Task: estimate the ML-HSEsol result for Tl2Mg12Ni12Sb13Se13 (space group P1).
Answer: estimated band gap 0.2 eV

Q: What does ML-r2SCAN+rVV10 with HSE06 band edges give for rhombohedral RbLuO<sub>2</sub>(10-14) with a cubic Laves phase PrPt<sub>2</sub>(111) overlayer (remark: this method failed a lab check; 4f levels left out)?
A: The electron injection barrier is 1.3 eV.

Q: What does ML-r²SCAN give for a-SiO<sub>2</sub>/(Ac,Sc)O<sub>x</sub>/a-HfO<sub>2</sub> (Ac:Sc = 50:50 in the interlayer) (remark: a learned potential made the glass; this method failed a lab check; the HfO2 is largely crystalline)?
A: The ΔV<sub>T</sub> is -0.41 V.

Task: estimate the ML-r2SCAN with HSE06 band edges result for a substitutional tin impurity at the nitrogen site (SnN) in MoCa<sub>2</sub>N<sub>3</sub> (space group P-1) (remark: further charges may be stable).
Answer: trap level E<sub>t</sub> − E<sub>v</sub> (0/−) 1.0 eV

Task: estimate the ML-r²SCAN result for a (30-31) slab of Pt<sub>2</sub>Ag<sub>3</sub>Ba (space group P6/mmm).
Answer: surface energy per unit area 1.0 J/m^2

Task: estimate the ML-r2SCAN+rVV10 with HSE06 band edges result for the AuAl<sub>2</sub>(111)–antimonene monolayer interface (remark: this method failed a lab check).
Answer: electron injection barrier 0.7 eV

Task: estimate the ML-r2SCAN+rVV10 with HSE06 band edges result for tetragonal Sr<sub>2</sub>ZnN<sub>2</sub>(001) with a L10 NbIr(110) overlayer, lattice match 3 (remark: this method failed a lab check).
Answer: electron injection barrier 0.3 eV

Q: What does ML-PBEsol give for a (100) slab of Mg<sub>28</sub>SrSi<sub>7</sub>Ge<sub>7</sub>C<sub>6</sub> (space group Cmmm)?
A: The electron work function is 3.7 eV.